Rough figures, taken from calculations and perturbed at random.

The value we adopt for the approximate HSE06 hybrid DFT peak energy of the highest guest-atom jump of Ga migration by the vacancy mechanism in ZrO2 (P21/c, monoclinic, on Zr's site, paired with a vacancy of Zr, charge -5) (remark: The guest and the vacancy have formal charges of one sign, so they may repel, and be kept together only by the definition) is about 1.47 eV.
The short answer is that the approximate HSE06 hybrid DFT binding energy of the complex (energy released on pairing) for Zr_La⁻ + Hᵢ⁻ -> (Zr_La-Hᵢ)²⁻ for Zr on La's site next to interstitial H in hexagonal La2O3 (P-3m1) is 0.23 eV.
Next is Bi in place of P at the interface of In0.5Al0.5P on In0.5Ga0.5P(001) (1.55×10¹⁴ per cm²), where approximate r2SCAN meta-GGA puts the dopant energy in bulk In₀.₅Al₀.₅P relative to bulk In₀.₅Ga₀.₅P at 0.1 eV.
Question: For F on O's site next to N on O's site in hexagonal La2O3 (P-3m1) (remark: the host may rearrange around F_O–N_O(+6); F_O–N_O(+6) may not be converged; the host may rearrange around F_O–N_O(+5); F_O–N_O(+5) may not be converged), what is the (6+/5+) CTL above the VBM in approximate r2SCAN meta-GGA? Answer: 0.7 eV.
If you need the [0 0 1] migration barrier for interstitial P (Pᵢ) diffusion in monoclinic HZO (HfZrO₄) (Pc, no. 7, ordered ferroelectric, charge state -1), approximate HSE06 hybrid DFT gives 0.40 eV.
Q: What is the approximate r2SCAN meta-GGA upper bound for the barrier height of long-range 3-D migration for interstitial Zn (Znᵢ) diffusion in hexagonal beryllia (BeO) (P6₃mc, no. 186, wurtzite, charge state 0)? A: 1.8 eV.
What does approximate r2SCAN meta-GGA give for the 3D migration barrier of Ti migration by the vacancy mechanism in Co (P63/mmc, hcp, on Co's site, paired with a vacancy of Co)? about 0.8 eV.
In the case of Sb(0001) on a LaRu₂(100) substrate, the work of separation (WoS) from approximate r²SCAN+rVV10 is about 2.97 J/m².
Estimated interface segregation energy with respect to a bulk-like site in In₀.₅Ga₀.₅As for an interfacial Sc impurity occupying the Al, Ga or In site in the In₀.₅Al₀.₅As-on-In₀.₅Ga₀.₅As(001) heterostructure (1.44×10¹⁴ cm⁻²) (approximate r2SCAN meta-GGA): about 0.03 eV.
For a system consisting of Mo Σ3(110) twist GB with C_i at site 2, the approximate r2SCAN meta-GGA grain boundary segregation energy per defect is -1.01 eV.
Our approximate HSE06 hybrid DFT estimate of the binding energy of the complex (energy released on pairing) for neutral defects for W-site Nb next to Se-site P in 2H-tungsten diselenide is about 0.04 eV.
For Hf-site La next to H at an interstitial site in monoclinic HZO (HfZrO₄) (Pc, no. 7, ordered alloy), the (+/0) CTL above the VBM expected from approximate PBE0 is 1.00 eV.
As for monolayer PtS2 on Td-MoTe2, the Wad (unrelaxed) with approximate r²SCAN+rVV10 comes out at about 0.66 J/m².
Entry for Hf-site Al next to Hf-site Sc in monoclinic hafnia (P2₁/c, no. 14) (remark: the host may rearrange around Al_Hf–Sc_Hf(0)): approximate HSE06 hybrid DFT metastable (0/−) CTL below the CBM = 3.6 eV.
In the case of Ga-site Ca next to O-site N in β-gallium(III) oxide (remark: Ca_Ga–N_O(+1) has rearranged away from the named sites; the host may rearrange around Ca_Ga–N_O(+1)), the (3+/+) CTL above the VBM from approximate HSE06 hybrid DFT is 1.11 eV.
Property: binding energy of the complex (energy released on pairing) for neutral defects; system: Be on B's site next to O on N's site in h-BN (P63/mmc); approximate HSE06 hybrid DFT value: about 6.8 eV.
